{"compound": "Tl3AsS3", "space_group": "R3m", "method": "ML-r2SCAN and r2SCAN+rVV10", "electronic permittivity": 9}
{"compound": "Cs2Ca2Be3Br12", "space_group": "I-4", "method": "ML-r2SCAN meta-GGA", "bulk modulus [GPa]": 16}